The numbers that follow are not calculations or measurements: all are machine-learned estimates of what the specified method would give. Some random noise has been added.

System: polar orthorhombic hafnia-type ZrO2 (110) covered first with sulfur impurities at 5.4e14 cm⁻² and then with Ga (010) (remark: this method failed a lab check: a work of adhesion's change between two substrates); functional: ML-predicted r2SCAN+rVV10; relaxed work of separation: 1.0 J m-2.
Property: relaxed work of separation (cost per unit area of detaching the film, with the impurity on the more favourable face); system: a film of Pt (111) on β-gallia-type Ga2O3 (100) with an amount of manganese equivalent to 0.19 ML at the interface (remark: not checked against measurements); ML-predicted DFT-r2SCAN value: 1.00 J m-2.
The entry for Bi (0001) on NiSi2 (110) with 7.3 chlorine atoms per square nanometre between them (remark: this method has passed no lab check, and failed one on pairs that react) records the ML-predicted r2SCAN+rVV10 relaxed separation work (lower of the values for leaving the impurity on the film or on the substrate) as about 0.57 J m-2.
With exchange and correlation described by ML-predicted r2SCAN+rVV10, the relaxed work of separation (cost per unit area of detaching the film, with the impurity on the more favourable face) for Sn (100) bonded to PdCoO2 (01-12) with 3/4 ML of carbon in between (remark: this method has passed no lab check, and failed one on pairs that react) is 0.8 J m-2.
The entry for the NiAl (110)/NiSi (111) boundary decorated with titanium at a dose of 5.3e14 cm^-2 (remark: not checked against measurements) records the ML-predicted DFT-r2SCAN relaxed separation work (lower of the values for leaving the impurity on the film or on the substrate) as about 2.3 J m-2.
For the work of separation (relaxed, with the impurity staying on whichever surface gives the lower energy) of the CuAu (101)/TaC (001) junction incorporating 1/3 ML of carbon (remark: this method has passed no lab check, and failed one on pairs that react), ML-predicted r2SCAN+rVV10 yields 2.2 J m-2.
Applied to Co (0001)/Al-terminated V2AlC (0001) with carbon at a coverage of 0.33 ML between film and substrate (remark: this method has passed no lab check, and failed one on pairs that react), ML-predicted r2SCAN+rVV10 gives the interfacial work of separation (both surfaces relaxed, impurity retained by the one that binds it more strongly) as 3.3 J m-2.
ML-predicted DFT-r2SCAN relaxed interfacial work of separation for ThO2 (111) covered first with 2.1e14 carbon atoms per square centimetre and then with Co (0001) (remark: not checked against measurements): 1.20 J m-2.
Result for the Ag (111)/YF3 (001) interface after the addition of silicon at 2/3 monolayer coverage (remark: not checked against measurements), ML-predicted DFT-r2SCAN level, relaxed work of separation (impurity left on the energetically preferred surface): 0.4 J m-2.
